Estimates only: a machine-learned model predicted what each named method would give, and no value below is a calculation or measurement. Some random noise has been added.

In this work, the total cluster binding energy for a single SnN3V defect in diamond-cubic Ge (#227) (remark: all defects neutral) at the ML-estimated HSE level is 5.61 eV.
Applied to La on Ge's site next to interstitial Cr in zinc-blende SiGe (F-43m, an ordered alloy), ML-estimated HSE gives the pair binding energy for neutral defects (isolated defects minus complex) as 1.9 eV.
According to ML-estimated HSE, the binding energy (positive if they attract) (between neutral defects) for Bi on Ge's site next to Bi on Ge's site in zinc-blende SiGe (F-43m, an ordered alloy) equals about 0.32 eV.
For the binding energy (positive if they attract) (between neutral defects) of a F–Al defect pair (F_i–Al_Ge) in zinc-blende Si0.5Ge0.5 (F-43m, an ordered alloy), ML-estimated HSE yields 1.4 eV.
With ML-estimated HSE, the interstitial binding energy (relative to the existing neutral cluster and a distant neutral interstitial, positive if bound) for a single manganese interstitial attached to a monovacancy with one Sb substituted in its first shell in α-Ge is 3.7 eV.
For a system consisting of a single molybdenum interstitial attached to a vacant site bordered by one Se in substitutional positions in Si (remark: all defects neutral), the ML-estimated HSE interstitial trapping energy is about 3.1 eV.
For the Eb (> 0 is attractive) for neutral defects of the Ta_Ge-S_i associate in α-germanium, ML-estimated HSE yields about 2.2 eV.
The entry for a nearest-neighbor Hᵢ–O_Ge pair in zinc-blende Si₀.₅Ge₀.₅ (modeled as an ordered alloy) records the ML-estimated HSE binding energy (positive if they attract) (between neutral defects) as 2.09 eV.
At the ML-estimated HSE level, the binding energy (positive if they attract) (between neutral defects) for Be on Ge's site next to Sr on Ge's site in diamond-cubic Ge (Fd-3m) is 1.4 eV.
Note on Be on Ge's site next to Hf on Ge's site in zinc-blende SiGe (F-43m, an ordered alloy): pair binding energy (neutral defects, isolated defects minus complex) with ML-estimated HSE is about 0.3 eV.
The binding energy (positive if they attract) (between neutral defects) for a $\mathrm{Ag_{Ge}}$-$\mathrm{Co_{Si}}$ pair in zincblende SiGe (an ordered alloy), according to ML-estimated HSE, is 0.17 eV.
Turning to silicon (Si) containing the hydrogen interstitial attached to a dopant-vacancy complex of composition BV, the ML-estimated HSE incremental binding energy (separate cluster and interstitial minus the combined complex, all neutral) amounts to 2.6 eV.
Our ML-estimated HSE estimate of the trap binding energy (last interstitial only, all species neutral, positive if trapped) for a single As2V defect in germanium after capturing the fluorine interstitial is 1.67 eV.
The Eb (neutral defects, positive means attraction) that ML-estimated HSE assigns to a pair made of the fluorine interstitial and hydrogen incorporated on the silicon sublattice (F_i–H_Si) in zinc-blende Si0.5Ge0.5 (an ordered alloy) is about 1.57 eV.
